# Predictions of a model fitted to DFT

Formula & Symmetry & Case & Theory & Remark & Defect formation energy at mid-gap [eV] \\
\hline
Y$_{2}$S$_{3}$ & No. 70 & point defect $\mathrm{Mg_{Y}}$, in the growth that favours it most & ML-r2SCAN+rVV10 with HSE06 band edges & further charges may be stable & 0.79 \\
As$_{6}$CaO$_{7}$(PO$_{4}$)$_{2}$ & No. 5 & point defect $\mathrm{As_{Ca}}$, in the growth that favours it most & ML-r2SCAN with HSE06 band edges & further charges may be stable & 1.15 \\